Estimates from a network trained on simulations.

Task: estimate the ML-r2SCAN+rVV10 result for the (10-14) surface of Ge3As2Se6 (R-3m) (from the bulk band edges).
Answer: ionisation energy 4.50 eV

Task: estimate the ML-HSE06 hybrid DFT result for the (22$\bar{1}$) facet of La$_2$Ti$_4$O$_{11}$ (C2/c, No. 15) (from the bulk band edges).
Answer: ionisation energy 7.70 eV

Task: estimate the ML-HSE06 hybrid DFT result for the (10-1) surface of Ra2Bi2O5 (P21/c) (from the bulk band edges).
Answer: ionisation energy 4.43 eV

Task: estimate the ML-r2SCAN meta-GGA result for the (01$\bar{1}$2) facet of AuRhS$_2$ (R$\bar{3}$m, No. 166) (from the bulk band edges).
Answer: ionisation energy 5.75 eV

Q: What does ML-r2SCAN+rVV10 give for the (010) facet of Pd$_2$P$_3$S (C2/c, No. 15) (from the bulk band edges)?
A: The ionisation energy is 5.64 eV.

Q: What does ML-HSE06 hybrid DFT give for the (10$\bar{1}$) facet of KVO$_2$(IO$_3$)$_2$ (P2$_1$/c, No. 14) (from the bulk band edges)?
A: The ionisation energy is 7.95 eV.

Q: What does ML-HSE06 hybrid DFT give for the (001) facet of SrFe$_2$OS$_2$ (Pmmn, No. 59) (from the bulk band edges)?
A: The ionisation energy is 5.00 eV.

Q: What does ML-r2SCAN+U give for the (111) surface of KTl2CrF6 (Fm-3m) (from the bulk band edges)?
A: The ionisation energy is 4.86 eV.

Q: What does ML-r2SCAN meta-GGA give for the (110) surface of LaAgO3 (Pbcm) (from the bulk band edges)?
A: The ionisation energy is 5.18 eV.

Task: estimate the ML-HSE06 hybrid DFT result for the (211) facet of potassium tetrafluoroargentate(III) (KAgF$_4$) (I4/mcm, No. 140) (from the bulk band edges).
Answer: ionisation energy 9.83 eV

Task: estimate the ML-HSE06 hybrid DFT result for the (101) facet of C$_7$H$_{15}$BrN$_2$O (P2$_1$, No. 4) (from the bulk band edges).
Answer: ionisation energy 6.77 eV

Task: estimate the ML-HSE06 hybrid DFT result for the (110) facet of Ba$_3$TiO$_5$ (P4/ncc, No. 130) (from the bulk band edges).
Answer: ionisation energy 3.98 eV